Estimates, from a fitted model

Columns: ML-estimated direct band gap [eV]; ML-estimated average volume per atom [Å³]; ML-estimated forbidden gap [eV]; ML-estimated characteristic Debye temperature [K]; ML-estimated highest Raman-active frequency [cm-1]
ScWN₃: 2.4 12.80 1.74 411 910
Sn₀.₃₅Ge₀.₆₅S: 1.4 22.1 1.38 245 320
Pnma SrScCuSe3: 1.9 22.6 1.70 252 240
LiIn₀.₁₅Ga₀.₈₅Te₂: 2.1 29.5 1.95 189 350
BiTe0.18S0.82I: 1.4 31.4 1.21 133 280
NbI₄: 1.0 36.5 0.99 119 230
Cs₃I₀.₉₇Sb₁.₀₃Br₉: 2.0 37.6 1.79 106 220
Sn0.09Ge0.91: 0.54 23.5 0.49 335 290
SrHg₂As₂: 0.21 25.6 0.22 186 170
Ba₀.₉₉Sr₀.₀₁TiO₃: 3.6 12.84 3.24 415 540
Rb₁₁Tl₆Br₂₉: 2.3 36.1 2.19 113 190
LuCdH₅: 3.1 9.79 2.75 319 1700
K₂TbO₃: 4.6 17.84 4.04 312 560
Cd₀.₄₉Zn₀.₅₁O (Fm3̄m, no. 225): 2.9 11.46 2.86 397 380
CaGeAs₂S₂O₁₂: 5.8 13.77 4.85 353 1100
MoTe0.6Se1.4: 1.2 21.5 1.36 241 350
Ni0.92V0.08WO4: 2.6 10.72 2.77 427 910
LaCoS₃: 0.9 19.31 0.58 317 370
GeS0.6Se0.4: 1.4 21.4 1.39 245 300
(CH₃NH₃)₃Bi₂Cl₉: 3.9 14.22 2.97 210 2900
RbCrHgS4: 2.1 26.2 1.81 175 480